Learned estimates of DFT results for possibly hypothetical materials (not simulated directly):

With ML-r²SCAN, we obtain for a tetragonal Ti2 Zn1 Zr1(001) slab [P4/mmm, no. 123] a surface energy of 1.69 J/m².

With ML-r²SCAN+U+rVV10 and HSE06, we obtain for Cs3Cr2Cl9 [P63/mmc] a static dielectric constant of 5.15.

With ML-r²SCAN, we obtain for orthorhombic Ga4 Mn1 Rh3 Sc5 [Cmm2, no. 35] a formation energy of -0.78 eV per atom.

With ML-r²SCAN+D3, we obtain for amorphous Ga11As8Sb8Te73 (remark: a learned potential made the glass) an estimated gap without tail states of 0.92 eV.

Calculations on orthorhombic In9 La4 Rb2 Te22 Y1 [P2221, no. 17] with ML-r²SCAN+rVV10 yield a hole mass of 0.82 m_e.

Calculations on Li on Mg's site in CdMgGe2P4 [I-4] with ML-HSE (remark: further charges may be stable) yield a transition level above valence band (0/-1) of 0.04 eV.

With ML-r²SCAN, we obtain for monoclinic Ag3 Na1 O4 [P2/m, no. 10] an estimated band gap of 0.00 eV.

Calculations on amorphous SiO2/HfO2 with a mixed-oxide dipole layer (75% La, 25% Nb) with ML-r²SCAN (remark: a learned potential made the glass; this method failed a lab check; the HfO2 is largely crystalline) yield a threshold shift of -0.504 V.